Estimated by a model fitted to DFT

Calculations on ZnCr2O4(100) [Fd-3m] grown on ZnIn2Se4(100) [I-4] with surrogate r²SCAN+rVV10 yield a work of separation per unit area of 0.9 J/m².
Calculations on ZrO2(111) [Fm-3m] grown on KDyS2(10-14) [R-3m] with surrogate r²SCAN+rVV10 yield a work of separation per unit area of 0.6 J/m².
Calculations on Sn(110) [I4_1/amd] grown on YCu5(10-10) [P6/mmm] with surrogate r²SCAN+rVV10 yield a work of separation per unit area of 2.3 J/m².
Calculations on V2MoO8(010) [Cmm2] grown on PbS(110) [Fm-3m] with surrogate r²SCAN+rVV10 yield a work of separation per unit area of 0.8 J/m².
With surrogate r²SCAN+rVV10, we obtain for P63/mmc Co(10-10) on Fddd TiSi2(010) a work of separation per unit area of 4.2 J/m².
Calculations on AuZn(110) [Pm-3m] grown on Co2MnGa(110) [Fm-3m] with surrogate r²SCAN+rVV10 yield a work of separation per unit area of 3.1 J/m².
With surrogate r²SCAN+rVV10, we obtain for Ti2AlN(10-10) [P6_3/mmc] grown on Be(0001) [P6_3/mmc] a work of separation per unit area of 2.1 J/m².
Calculations on Sc5Si3(0001) [P6_3/mcm] grown on Mo2GaC(0001) [P6_3/mmc] with surrogate r²SCAN+rVV10 yield a work of separation per unit area of 4.3 J/m².
With surrogate r²SCAN+rVV10, we obtain for ZrMo2(100) [Fd-3m] grown on SmSF(001) [P4/nmm] (remark: this method failed a lab check: work of separation) a work of separation per unit area of 2.4 J/m².
With surrogate r²SCAN+rVV10, we obtain for Fm-3m Ar(100) on C2/c YNbO4(010) a work of separation per unit area of 0.2 J/m².
With surrogate r²SCAN+rVV10, we obtain for Ag(110) [Fm-3m] grown on Cu(110) [Fm-3m] a work of separation per unit area of 2.4 J/m².
With surrogate r²SCAN+rVV10, we obtain for NaF(100) [Fm-3m] grown on Ca2Ta2O7(100) [Fd-3m] a work of separation per unit area of 0.3 J/m².